Estimates, from a fitted model

# ML-estimated hardness H [GPa]; ML-estimated melting point T_m [K]
Re₅SiB₂ | 17.1 2536
NaNb | 0.94 1015
Zr₂Ge₂Ru₃ | 9.7 2029
ScRh₃B₀.₇C₀.₃ | 8.9 1846
HoTlGe₆Pt₃ | 4.86 1294
VGeIr (Pnma, No. 62) | 5.6 1704
KHfCuTe3 | 1.48 1241
O7PTm3 | 9.1 2149